Estimates, from a fitted model

For each compound: ML-estimated fundamental gap [electron volts]; ML-estimated heat conductivity [W/m·K]; ML-estimated melting temperature T_m [K]
KCrSe6Sn2 = 1.10 0.82 1010